glassy Ge₀.₇₇Al₀.₂₃Ox by ML-r²SCAN (remark: a learned potential made the glass) => energy of formation -2.31 eV atom⁻¹